{"compound": "1L GaS contacted by Ag(111)", "method": "ML-r2SCAN+rVV10", "unrelaxed work of separation W_sep [J/m^2]": 0.44}
{"compound": "1L SnS contacted by VS2", "method": "ML-r2SCAN+rVV10", "unrelaxed work of separation W_sep [J/m^2]": 0.40}
{"compound": "1L BiOCl contacted by Ru(11-20)", "method": "ML-r2SCAN+rVV10", "unrelaxed work of separation W_sep [J/m^2]": 0.87}
{"compound": "1L SnS2 contacted by RhTe2", "method": "ML-r2SCAN+rVV10", "unrelaxed work of separation W_sep [J/m^2]": 0.26}
{"compound": "1L α-In2Se3 (octahedral In down) contacted by NbSe2", "method": "ML-r2SCAN+rVV10", "unrelaxed work of separation W_sep [J/m^2]": 0.24}
{"compound": "monolayer SnSe on Au(111)", "method": "ML-r2SCAN+rVV10", "unrelaxed work of separation W_sep [J/m^2]": 0.89}
{"compound": "1L PbI2 contacted by Co(10-10)", "method": "ML-r2SCAN+rVV10", "unrelaxed work of separation W_sep [J/m^2]": 0.58}
{"compound": "1L WS2 contacted by PdBi2", "method": "ML-r2SCAN+rVV10", "unrelaxed work of separation W_sep [J/m^2]": 0.34}
{"compound": "1L WSi2N4 contacted by ZrSiTe", "method": "ML-r2SCAN+rVV10", "unrelaxed work of separation W_sep [J/m^2]": 0.29}
{"compound": "1L ZrS3 contacted by Ag(110)", "method": "ML-r2SCAN+rVV10", "unrelaxed work of separation W_sep [J/m^2]": 0.76}
{"compound": "1L HfSe2 contacted by PtTe2", "method": "ML-r2SCAN+rVV10", "unrelaxed work of separation W_sep [J/m^2]": 0.26}
{"compound": "monolayer SnO on Zr(10-10)", "method": "ML-r2SCAN+rVV10", "unrelaxed work of separation W_sep [J/m^2]": 2.22}